Estimated by a model fitted to DFT

Formula, Functional, Remark, Work of separation [J/m²]
NiMnSb (110) grown on Bi4Si3O12 (110), surrogate r2SCAN+rVV10, this method failed a lab check: work of separation, 1.09
MnSb (10-10) grown on Ge (100), surrogate r2SCAN+rVV10, this method failed a lab check: work of separation, 1.59